Estimated by a model fitted to DFT

According to estimated HSE06, a vacancy of C next to interstitial F in 4H-SiC (remark: shallow levels aren't counted) has a E(0/-1) − E_VBM of 2.34 eV.

At the ML-predicted HSE06 level, a N_i interstitial beside a vacancy on the hafnium site in monoclinic HfO2 shows a defect-pair binding energy for v_Hf(-4) + N_i(-1) → v_Hf–N_i(-5) of -0.01 eV.